Surrogate-model predictions for known or invented materials.

Crystal	Space group	System	Functional	Remark	Result
Ca2TiIn3S8	Pmm2	-	ML-HSE06 hybrid DFT	-	high-frequency relative permittivity 6.0
Li<sub>2</sub>Si<sub>2</sub>O<sub>5</sub>·10H<sub>2</sub>O	Aea2	(100) face, from the bulk band edges	ML-r2SCAN meta-GGA	-	ionisation energy 6.5 eV
Ti<sub>2</sub>Pt	I4/mmm	(116) face	ML-r2SCAN meta-GGA	-	vacuum work function 3.8 eV
HgLi<sub>2</sub>GeOS<sub>3</sub>	P1	-	ML-r²SCAN+rVV10	-	shear modulus 19 GPa
Sn on a diamond(100) substrate	-	-	ML-r2SCAN meta-GGA	-	interface energy 4.2 J m-2
melt-quenched amorphous (ZrO<sub>2</sub>)<sub>0.587</sub>(P<sub>2</sub>O<sub>5</sub>)<sub>0.198</sub>(WO<sub>3</sub>)<sub>0.216</sub>	-	-	ML-r2SCAN meta-GGA	a learned potential made the glass	ε<sub>s</sub> 11
InGa<sub>4</sub>Bi	F-43m	(331) face	ML-r2SCAN meta-GGA	-	specific surface energy 0.3 J m-2
LiW<sub>3</sub>C<sub>15</sub>	P-6m2	-	ML-DFT (PBEsol)	-	electrical resistivity at 300 K 10 micro-ohm cm